Machine-learning estimates, not calculations

The +1 state of Pd_int in rutile SnO2 was studied in ML-r2SCAN, where its kinetic barrier to long-range diffusion equals 0.32 eV.

The Mg_C–V_C complex in charge state +2 in SiC (3C) was studied in ML-estimated HSE06, where its rate-limiting migration barrier equals 5.53 eV.

P migration by the vacancy mechanism in HfSiO4 [I41/amd] (zircon-type, on O's site, paired with a vacancy of O, charge +3) was studied in ML-predicted r2SCAN, where its energy barrier for diffusion (excluding formation) equals 2.83 eV.

Within estimated r2SCAN, interstitially diffusing Si carrying total charge +4 in rhombohedral LiTaO3 is found to have a migration barrier of 2.46 eV.

Te on O moving with a neighbouring V_O with charge 0 in Sc2O3 (bixbyite) was studied in surrogate r2SCAN, where its energy barrier for diffusion (excluding formation) equals 3.26 eV.

Ni_int^+2 in zinc-blende GaSb was studied in surrogate r2SCAN, where its migration barrier equals 0.55 eV.

Within ML-estimated HSE06, Sb in interstitial configuration, q = +3 in zinc-blende ZnS is found to have a migration barrier of 1.28 eV.

Within ML-predicted r²SCAN, vanadium migration by the interstitial mechanism in Si3N4 [P63/m] (β-phase, charge 0) is found to have a migration barrier of 0.73 eV.

Substitutional B on the Zr sublattice diffusing with a Zr vacancy carrying total charge -5 in ZrO2 (monoclinic) was studied in ML-predicted HSE06, where its migration barrier equals 2.3 eV.

Within ML-r2SCAN, B migration by the interstitial mechanism in C [Fd-3m] (diamond-cubic, charge 0) is found to have a migration energy of 1.39 eV.

Interstitially diffusing Cu carrying total charge +2 in BeO (wurtzite) was studied in estimated HSE06, where its energy barrier for diffusion (excluding formation) equals 0.95 eV.

Within ML-predicted r2SCAN, the interstitial Cr atom with charge +1 in wurtzite AlN is found to have a hopping barrier for long-range diffusion of 2.16 eV.

Cu(i), q = -1 in HfO2 (polar orthorhombic) was studied in estimated r2SCAN, where its long-range migration barrier equals 1.17 eV.

Within estimated HSE06, Br_i in the +3 charge state in BN (hexagonal) is found to have a migration energy of 0.65 eV.

Hf on the Ca site paired with a Ca vacancy [-2] in fluorite CaF2 was studied in ML-predicted HSE06, where its rate-limiting migration barrier equals 2.4 eV.

Within ML-estimated r2SCAN, C_int [+2] in zinc-blende GaAs is found to have a migration barrier of 0.96 eV.

O(i), q = -2 in Ge (diamond-cubic) was studied in ML-predicted r2SCAN, where its long-range migration barrier equals 1.38 eV.

Within ML-estimated HSE06, mobile interstitial I in the +1 charge state in MgO (rock-salt) is found to have a diffusion barrier of 1.71 eV.

Diffusing Br interstitials with charge -1 in ZnSe [F-43m] (zinc-blende) was studied in ML-estimated HSE06, where its migration barrier equals 0.86 eV.

Interstitial Nb atoms in the +4 charge state in SiGe [F-43m] (ordered zinc-blende) was studied in estimated HSE06, where its rate-limiting migration barrier equals 2.03 eV.

I in interstitial configuration carrying total charge +3 in wurtzite ZnO was studied in ML-estimated HSE06, where its hopping barrier for long-range diffusion equals 1.08 eV.

Pt-site Ta with an adjacent Pt vacancy in fcc Pt was studied in ML-predicted r2SCAN, where its migration barrier equals 1.35 eV.

Migration of interstitial Ti in SnO [P4/nmm] (tetragonal, charge +2) was studied in ML-r2SCAN, where its migration barrier equals 0.9 eV.

Within ML-r2SCAN, interstitially diffusing B in charge state -1 in CdTe (zinc-blende) is found to have a migration energy of 0.76 eV.